crystal & symmetry & method & predicted bandgap energy [eV] \\
\hline
Cs2LiMnF6 & I4/mmm & ML-HSE06 hybrid DFT & 3.60 \\